# Output of a DFT surrogate for real and hypothetical materials (not calculations)

## BaSn0.25Ti0.75O3/SrZrO3 heterostructure, coherently strained to (001)-oriented BaTiO3
an ML model of a dielectric-dependent hybrid+SOC results
remark: this method failed a lab check
band offset CBM(SrZrO3) − CBM(BaSn0.25Ti0.75O3): 1.9 eV

## β-Ga2O3/β-(Al0.75Ga0.25)2O3 heterostructure, coherently strained to (010)-oriented β-Ga2O3
an ML model of a dielectric-dependent hybrid+SOC results
remark: this method failed a lab check
band offset CBM(β-Al1.5Ga0.5O3) − CBM(β-Ga2O3): 1.5 eV

## Ba0.5Sr0.5HfO3/NaSbO3 heterostructure, coherently strained to (001)-oriented LSAT
an ML model of a dielectric-dependent hybrid+SOC results
remark: this method failed a lab check
band offset CBM(NaSbO3) − CBM(Ba0.5Sr0.5HfO3): -3.0 eV

## KTa0.25Nb0.75O3/KNbO3 heterostructure, coherently strained to (001)-oriented BaSnO3
an ML model of a dielectric-dependent hybrid+SOC results
remark: this method failed a lab check
band offset CBM(KNbO3) − CBM(KTa0.25Nb0.75O3): -0.1 eV

## β-(Al0.625Ga0.375)2O3/β-Al1.5Lu0.25Ga0.25O3 heterostructure, coherently strained to (−201)-oriented β-Al1.5In0.25Ga0.25O3
an ML model of a dielectric-dependent hybrid+SOC results
remark: this method failed a lab check
band offset CBM(β-Al1.5Lu0.25Ga0.25O3) − CBM(β-Al1.25Ga0.75O3): 0.4 eV

## KNbO3/SrSn0.75Ti0.25O3 heterostructure, coherently strained to (001)-oriented K0.5Ag0.5Ta0.25Nb0.75O3
an ML model of a dielectric-dependent hybrid+SOC results
remark: this method failed a lab check
band offset CBM(SrSn0.75Ti0.25O3) − CBM(KNbO3): 2.0 eV

## La0.5Bi0.5Sc0.25Lu0.75O3/NaNbO3 heterostructure, coherently strained to (001)-oriented BaZr0.75Ti0.25O3
an ML model of a dielectric-dependent hybrid+SOC results
remark: this method failed a lab check
band offset CBM(NaNbO3) − CBM(La0.5Bi0.5Sc0.25Lu0.75O3): -1.5 eV

## SrZr0.25Ge0.75O3/NaSbO3 heterostructure, coherently strained to (001)-oriented La0.5Bi0.5ScO3
an ML model of a dielectric-dependent hybrid+SOC results
remark: this method failed a lab check
band offset CBM(NaSbO3) − CBM(SrZr0.25Ge0.75O3): -2.2 eV

## Ca0.5Pb0.5Zr0.25Ti0.75O3/KTaO3 on SrTiO3(001)
an ML model of a dielectric-dependent hybrid+SOC results
remark: this method failed a lab check
band offset CBM(KTaO3) − CBM(Ca0.5Pb0.5Zr0.25Ti0.75O3): 0.0 eV

## β-Al0.5In0.25Ga1.25O3/β-(Al0.625Ga0.375)2O3 heterostructure, coherently strained to (010)-oriented β-Al0.5Ga1.5O3
an ML model of a dielectric-dependent hybrid+SOC results
remark: this method failed a lab check
band offset CBM(β-Al1.25Ga0.75O3) − CBM(β-Al0.5In0.25Ga1.25O3): 1.1 eV

## β-(Al0.25Ga0.75)2O3/β-(Al0.625Ga0.375)2O3 heterostructure, coherently strained to (−201)-oriented β-AlIn0.25Ga0.75O3
an ML model of a dielectric-dependent hybrid+SOC results
remark: this method failed a lab check
band offset CBM(β-Al1.25Ga0.75O3) − CBM(β-Al0.5Ga1.5O3): 0.7 eV

## β-(Al0.125Ga0.875)2O3/β-(In0.25Ga0.75)2O3 heterostructure, coherently strained to (001)-oriented β-Al1.25In0.5Ga0.25O3
an ML model of a dielectric-dependent hybrid+SOC results
remark: this method failed a lab check
band offset CBM(β-In0.5Ga1.5O3) − CBM(β-Al0.25Ga1.75O3): -0.5 eV

## β-Al0.5In0.5GaO3/β-(Al0.125Ga0.875)2O3 heterostructure, coherently strained to (001)-oriented β-AlIn0.25Ga0.75O3
an ML model of a dielectric-dependent hybrid+SOC results
remark: this method failed a lab check
band offset CBM(β-Al0.25Ga1.75O3) − CBM(β-Al0.5In0.5GaO3): 0.3 eV

## LaGa0.25Y0.75O3/LaScO3 heterostructure, coherently strained to (001)-oriented Ba0.5Sr0.5ZrO3
an ML model of a dielectric-dependent hybrid+SOC results
remark: this method failed a lab check
band offset CBM(LaScO3) − CBM(LaGa0.25Y0.75O3): -0.3 eV

## β-Al0.25In0.25Ga1.5O3/β-Al1.5In0.25Ga0.25O3 heterostructure, coherently strained to (010)-oriented β-Al0.5Ga1.5O3
an ML model of a dielectric-dependent hybrid+SOC results
remark: this method failed a lab check
band offset CBM(β-Al1.5In0.25Ga0.25O3) − CBM(β-Al0.25In0.25Ga1.5O3): 1.0 eV

## La0.5Bi0.5LuO3/LaGa0.25Sc0.75O3 heterostructure, coherently strained to (001)-oriented Ba0.5Ca0.5HfO3
an ML model of a dielectric-dependent hybrid+SOC results
remark: this method failed a lab check
band offset CBM(LaGa0.25Sc0.75O3) − CBM(La0.5Bi0.5LuO3): 1.5 eV

## β-(Al0.375In0.625)2O3/β-(Al0.25Ga0.75)2O3 heterostructure, coherently strained to (−201)-oriented β-AlGaO3
an ML model of a dielectric-dependent hybrid+SOC results
remark: this method failed a lab check
band offset CBM(β-Al0.5Ga1.5O3) − CBM(β-Al0.75In1.25O3): 0.5 eV

## β-AlIn0.5Sc0.5O3/β-(Al0.375Ga0.625)2O3 heterostructure, coherently strained to (010)-oriented β-AlGaO3
an ML model of a dielectric-dependent hybrid+SOC results
remark: this method failed a lab check
band offset CBM(β-Al0.75Ga1.25O3) − CBM(β-AlIn0.5Sc0.5O3): 0.0 eV

## β-Al0.5In0.25Ga1.25O3/β-AlGaO3 heterostructure, coherently strained to (010)-oriented β-Al1.5Ga0.5O3
an ML model of a dielectric-dependent hybrid+SOC results
remark: this method failed a lab check
band offset CBM(β-AlGaO3) − CBM(β-Al0.5In0.25Ga1.25O3): 1.0 eV

## SrSnO3/KTa0.5Nb0.5O3 heterostructure, coherently strained to (001)-oriented PrScO3
an ML model of a dielectric-dependent hybrid+SOC results
remark: this method failed a lab check
band offset CBM(KTa0.5Nb0.5O3) − CBM(SrSnO3): -0.5 eV

## β-In0.5Ga1.5O3/β-Al0.5In0.25Ga1.25O3 on β-Ga2O3(010)
an ML model of a dielectric-dependent hybrid+SOC results
remark: this method failed a lab check
band offset CBM(β-Al0.5In0.25Ga1.25O3) − CBM(β-In0.5Ga1.5O3): 0.7 eV

## PbHfO3/K0.5Na0.5NbO3 on KTaO3(001)
an ML model of a dielectric-dependent hybrid+SOC results
remark: this method failed a lab check
band offset CBM(K0.5Na0.5NbO3) − CBM(PbHfO3): -0.8 eV

## β-(Y0.125Ga0.875)2O3/β-Al1.25In0.5Ga0.25O3 heterostructure, coherently strained to (001)-oriented β-Al0.5Ga1.5O3
an ML model of a dielectric-dependent hybrid+SOC results
remark: this method failed a lab check
band offset CBM(β-Al1.25In0.5Ga0.25O3) − CBM(β-Y0.25Ga1.75O3): 0.2 eV

## β-(Al0.125Lu0.875)2O3/β-Ga2O3 heterostructure, coherently strained to (−201)-oriented β-Al0.75Ga1.25O3
an ML model of a dielectric-dependent hybrid+SOC results
remark: this method failed a lab check
band offset CBM(β-Ga2O3) − CBM(β-Al0.25Lu1.75O3): -1.8 eV

## NaSbO3/YAl0.75Sc0.25O3 heterostructure, coherently strained to (001)-oriented BaZrO3
an ML model of a dielectric-dependent hybrid+SOC results
remark: this method failed a lab check
band offset CBM(YAl0.75Sc0.25O3) − CBM(NaSbO3): 3.9 eV

## β-Al0.75Ga1.25O3/β-Al1.5Ga0.5O3 on β-Al0.25Ga1.75O3(−201)
an ML model of a dielectric-dependent hybrid+SOC results
remark: this method failed a lab check
band offset CBM(β-Al1.5Ga0.5O3) − CBM(β-Al0.75Ga1.25O3): 0.6 eV

## β-Al0.5Ga1.5O3/β-Al0.75In0.25GaO3 on β-Al1.25In0.5Ga0.25O3(001)
an ML model of a dielectric-dependent hybrid+SOC results
remark: this method failed a lab check
band offset CBM(β-Al0.75In0.25GaO3) − CBM(β-Al0.5Ga1.5O3): 0.1 eV

## β-Al0.25In0.5Ga1.25O3/β-Al1.5In0.25Ga0.25O3 on β-AlGaO3(010)
an ML model of a dielectric-dependent hybrid+SOC results
remark: this method failed a lab check
band offset CBM(β-Al1.5In0.25Ga0.25O3) − CBM(β-Al0.25In0.5Ga1.25O3): 1.4 eV

## β-YIn0.25Ga0.75O3/β-Ga2O3 heterostructure, coherently strained to (001)-oriented β-Al0.5Ga1.5O3
an ML model of a dielectric-dependent hybrid+SOC results
remark: this method failed a lab check
band offset CBM(β-Ga2O3) − CBM(β-YIn0.25Ga0.75O3): -0.8 eV

## β-Al0.75In0.25GaO3/β-(Al0.25Ga0.75)2O3 heterostructure, coherently strained to (010)-oriented β-Ga2O3
an ML model of a dielectric-dependent hybrid+SOC results
remark: this method failed a lab check
band offset CBM(β-Al0.5Ga1.5O3) − CBM(β-Al0.75In0.25GaO3): 0.0 eV

## LaYO3/AgNbO3 on PbZrO3(001)
an ML model of a dielectric-dependent hybrid+SOC results
remark: this method failed a lab check
band offset CBM(AgNbO3) − CBM(LaYO3): -3.8 eV

## Ba0.5Ca0.5Zr0.75Sn0.25O3/BaTiO3 heterostructure, coherently strained to (001)-oriented LaScO3
an ML model of a dielectric-dependent hybrid+SOC results
remark: this method failed a lab check
band offset CBM(BaTiO3) − CBM(Ba0.5Ca0.5Zr0.75Sn0.25O3): -2.0 eV